Estimated by a model fitted to DFT

crystal; space group; system; functional; result
zinc-blende GaAs; F-43m; vacancy of As next to interstitial Li; ML-predicted hybrid DFT (HSE06); pair binding energy for E_F at midgap (positive = bound) 0.56 eV
HfO2; Pca21; Ca on Hf's site next to F on O's site; ML-predicted hybrid DFT (HSE06); pair binding energy for (Ca_Hf-F_O)⁺ formed from Ca_Hf⁰ + F_O⁺ (positive = bound) 0.55 eV
h-BN; P63/mmc; rhenium–nitrogen defect pair (Re_B–N_B); ML-hybrid DFT (HSE06); pair binding energy for (N_B-Re_B)⁰ formed from N_B⁰ + Re_B⁰ (positive = bound) 1.75 eV
2H-WS2; P63/mmc; Na on W's site next to interstitial Be; ML-hybrid DFT (HSE06); pair binding energy for E_F at midgap (positive = bound) 2.82 eV
HfO4Si; I41/amd; indium–copper defect pair (In_Si–Cu_Hf); surrogate hybrid DFT (HSE06); pair binding energy for (Cu_Hf-In_Si)⁴⁻ formed from Cu_Hf³⁻ + In_Si⁻ (positive = bound) -0.64 eV
wurtzite GaN; P63mc; Zn on Ga's site next to interstitial Cl; surrogate hybrid DFT (HSE06); pair binding energy for (Zn_Ga-Cl_i)⁰ formed from Zn_Ga⁻ + Cl_i⁺ (positive = bound) 1.09 eV
low quartz (O2Si); -; lithium–beryllium defect pair (Li_Si–Be_Si); surrogate hybrid DFT (HSE06); pair binding energy for (Be_Si-Li_Si)⁻ formed from Be_Si⁻ + Li_Si⁰ (positive = bound) 2.66 eV
zinc-blende Si0.5Ge0.5; -; gallium–bismuth defect pair (Ga_Si–Bi_Ge), an ordered alloy; estimated hybrid DFT (HSE06); pair binding energy for (Bi_Ge-Ga_Si)⁰ formed from Bi_Ge⁺ + Ga_Si⁻ (positive = bound) 0.47 eV
cubic O3Sc2; -; fluorine–carbon defect pair (F_i–C_O); ML-estimated hybrid DFT (HSE06); pair binding energy for neutral pair from neutral constituents (positive = bound) 3.53 eV
bixbyite In2O3; Ia-3; F on O's site next to La on In's site; estimated hybrid DFT (HSE06); pair binding energy for (F_O-La_In)⁺ formed from F_O⁺ + La_In⁰ (positive = bound) 0.16 eV
diamond cubic Si; Fd-3m; Al on Si's site next to interstitial N; surrogate hybrid DFT (HSE06); pair binding energy for (Al_Si-N_i)⁰ formed from Al_Si⁻ + N_i⁺ (positive = bound) 1.15 eV
zinc-blende TeZn; -; phosphorus–carbon defect pair (P_Te–C_Zn); ML-estimated hybrid DFT (HSE06); pair binding energy for (C_Zn-P_Te)³⁻ formed from C_Zn²⁻ + P_Te⁻ (positive = bound) -0.42 eV
wurtzite AlN; P63mc; Ca on Al's site next to Lu on Al's site; ML-hybrid DFT (HSE06); pair binding energy for neutral pair from neutral constituents (positive = bound) 0 eV
anatase O2Ti; I41/amd; manganese–indium defect pair (Mn_i–In_Ti); ML-estimated hybrid DFT (HSE06); pair binding energy for (In_Ti-Mn_i)³⁺ formed from In_Ti⁻ + Mn_i⁴⁺ (positive = bound) 0.62 eV
Ge-I; -; sulfur–phosphorus defect pair (S_Ge–P_Ge); estimated hybrid DFT (HSE06); pair binding energy for E_F at midgap (positive = bound) 0.84 eV
sapphire (Al2O3); -; rhenium–phosphorus defect pair (Re_Al–P_Al); ML-hybrid DFT (HSE06); pair binding energy for (P_Al-Re_Al)⁺ formed from P_Al⁰ + Re_Al⁺ (positive = bound) 1.24 eV
4H-SiC; P63mc; Fe on Si's site next to vanadium (V, which isn't a vacancy) on Si's site; ML-hybrid DFT (HSE06); pair binding energy for E_F at midgap (positive = bound) 0.49 eV
cuprite (Cu2O); -; interstitial vanadium paired with tantalum at the copper position; ML-hybrid DFT (HSE06); pair binding energy for (Ta_Cu-vanadium_i)⁺ formed from Ta_Cu⁺ + vanadium_i⁰ (positive = bound) 1.22 eV
C; Fd-3m; Si on C's site next to interstitial Cu; ML-estimated hybrid DFT (HSE06); pair binding energy for (Si_C-Cu_i)⁻ formed from Si_C⁰ + Cu_i⁻ (positive = bound) 0.58 eV
A-La2O3; -; sodium–tantalum defect pair (Na_i–Ta_La); ML-hybrid DFT (HSE06); pair binding energy for neutral pair from neutral constituents (positive = bound) 0.59 eV
cubic AsB; F-43m; magnesium–gallium defect pair (Mg_B–Ga_B); ML-estimated hybrid DFT (HSE06); pair binding energy for E_F at midgap (positive = bound) -0.11 eV
fluorite CaF2; -; nickel–gallium defect pair (Ni_i–Ga_F); surrogate hybrid DFT (HSE06); pair binding energy for (Ga_F-Ni_i)⁻ formed from Ga_F⁻ + Ni_i⁰ (positive = bound) 1.08 eV
GaInO4Zn; P2/m; nitrogen–lanthanum defect pair (N_i–La_Ga), an ordered alloy; surrogate hybrid DFT (HSE06); pair binding energy for E_F at the CBM (positive = bound) 0.31 eV
monoclinic ZrO2; P21/c; Fe on Zr's site next to Fe on Zr's site; ML-hybrid DFT (HSE06); pair binding energy for (Fe_Zr-Fe_Zr)²⁺ formed from Fe_Zr⁺ + Fe_Zr⁺ (positive = bound) -0.03 eV